Th2MoOs3 in R-3m, No. 166
functional: ML-DFT (r2SCAN)
bulk resistivity × electron mean free path: 13.8 ×10⁻¹⁶ Ω m²

Hf5C4Zn in P4/mmm, No. 123
functional: ML-DFT (r2SCAN)
bulk resistivity × electron mean free path: 26.6 ×10⁻¹⁶ Ω m²

Y18Ga4Ru3Pt2 in Pmm2, No. 25
functional: ML-DFT (r2SCAN)
bulk resistivity × electron mean free path: 41.8 ×10⁻¹⁶ Ω m²

SrPdCuZn in I-4, No. 82
functional: ML-DFT (r2SCAN)
bulk resistivity × electron mean free path: 14.2 ×10⁻¹⁶ Ω m²

Ca5Ta2Bi in I4/mcm
functional: ML-DFT (r2SCAN)
bulk resistivity × electron mean free path: 40.1 ×10⁻¹⁶ Ω m²

RhZn in P4/mmm, No. 123
functional: ML-DFT (r2SCAN)
bulk resistivity × electron mean free path: 7.8 ×10⁻¹⁶ Ω m²

Sr2AgGa in Pmm2
functional: ML-DFT (r2SCAN)
bulk resistivity × electron mean free path: 20.7 ×10⁻¹⁶ Ω m²

NbSiAs in P4/nmm, No. 129
functional: ML-DFT (r2SCAN)
bulk resistivity × electron mean free path: 40.1 ×10⁻¹⁶ Ω m²

Ca12Cu6TeO2 in I4/mmm, No. 139
functional: ML-DFT (r2SCAN)
bulk resistivity × electron mean free path: 33.6 ×10⁻¹⁶ Ω m²

Mg3Sc3Ti6Nb6RuRh in P2_1/m, No. 11
functional: ML-DFT (r2SCAN)
bulk resistivity × electron mean free path: 23.1 ×10⁻¹⁶ Ω m²

MgMn14In7Te16Pd7 in P1, No. 1
functional: ML-DFT (r2SCAN)
bulk resistivity × electron mean free path: 96 ×10⁻¹⁶ Ω m²

Hf2CCu in Fm-3m, No. 225
functional: ML-DFT (r2SCAN)
bulk resistivity × electron mean free path: 13.4 ×10⁻¹⁶ Ω m²

Gd3Al in Pnma, No. 62
functional: ML-DFT (r2SCAN)
bulk resistivity × electron mean free path: 41.7 ×10⁻¹⁶ Ω m²

Os5Pt6Ti in C2/m, No. 12
functional: ML-DFT (r2SCAN)
bulk resistivity × electron mean free path: 10.7 ×10⁻¹⁶ Ω m²

Ca7YGa16Si4Ir12 in R3m
functional: ML-DFT (r2SCAN)
bulk resistivity × electron mean free path: 23.4 ×10⁻¹⁶ Ω m²

VRhB3 in Cmcm, No. 63
functional: ML-DFT (r2SCAN)
bulk resistivity × electron mean free path: 15.0 ×10⁻¹⁶ Ω m²